Estimated by a model fitted to DFT

surrogate r2SCAN+rVV10 run on Pd(001)/Ta-terminated TaN(10−12) (tungsten carbide type) interface (remark: this method has passed no lab check, and failed one on pairs that react) finished: separation work = 4.96 J m⁻²
surrogate r2SCAN+rVV10 run on TiB(210) on a ThNi2(10-10) substrate finished: ideal work of separation (W_sep) = 4.58 J m⁻²
surrogate r2SCAN+rVV10 run on Ca4Bi2O(001) on a cubic GaN(110) substrate finished: ideal work of separation (W_sep) = 1.54 J m⁻²
surrogate r2SCAN+rVV10 run on CuMnAs(100) on a ScNiBi(100) substrate (remark: this method failed a lab check: work of separation) finished: ideal work of separation (W_sep) = 1.93 J m⁻²
surrogate r2SCAN+rVV10 run on hexagonal Co(10-10) on a RuAl(100) substrate finished: ideal work of separation (W_sep) = 4.41 J m⁻²
surrogate r2SCAN+rVV10 run on Ti2N(110) on a cubic HfO2(111) substrate (remark: this method failed a lab check: work of separation) finished: ideal work of separation (W_sep) = 2.17 J m⁻²
surrogate r2SCAN+rVV10 run on hexagonal ZnS(0001)B on a SnS2(0001) substrate finished: ideal work of separation (W_sep) = 0.12 J m⁻²
surrogate r2SCAN+rVV10 run on Fd-3m YPt2(110) on I-42d CuInS2(110) (remark: this method failed a lab check: work of separation) finished: ideal work of separation (W_sep) = 1.9 J m⁻²